Rough figures, taken from calculations and perturbed at random.

Approximate r2SCAN+rVV10 with HSE06 band edges predicts the valence band discontinuity ΔEv (positive if higher in CaSnO3) for R-3 CaSnO3(0001) on I4/mmm Sr3Ti2O7(001) to be about -1.3 eV.
At the approximate r2SCAN+rVV10 with HSE06 band edges level, the valence band discontinuity ΔEv (positive if higher in CaF2) for a CaF2(111) [Fm-3m]/TiO2(110) [P4_2/mnm] heterostructure is -1.6 eV.
Here the valence band discontinuity ΔEv (positive if higher in CdSe) for a CdSe(10-10) [P6_3mc]/Y2SiO5(10-1) [C2/c] heterostructure is given by approximate r2SCAN+rVV10 with HSE06 band edges as about 2.6 eV.
As for a CdZnTe2(100) [P-4m2] [zincblende (110)]/AlInP2(112) [P-4m2] [zincblende (110)] heterostructure, the valence band discontinuity ΔEv (positive if higher in CdZnTe2) with approximate r2SCAN+rVV10 with HSE06 band edges comes out at about 0.0 eV.
